Estimated by a model fitted to DFT

* Cr$_3$C$_2$(100) [Pnma]/LaYO$_3$(100) [Pnma] junction: ML-estimated r2SCAN+rVV10 (remark: this method failed a lab check: work of separation) work of separation W$_{sep}$ 2.14 J/m²
* Li(110) on LaInO3(001) (orthorhombic perovskite structure): ML-estimated r2SCAN+rVV10 (remark: this method failed a lab check: a work of adhesion's change between two substrates) work of separation W$_{sep}$ 2.81 J/m²